These calculated values have been blurred a little, so none is exact

We ran approximate DFT-HSE06 on an O vacancy next to H at an interstitial site in rutile TiO2 (remark: sensitive to the host's soft mode; v_O–H_i(+3) may not be converged; the atom fills the vacancy) and found that its transition level above valence band (+3/+1) is 2.87 eV.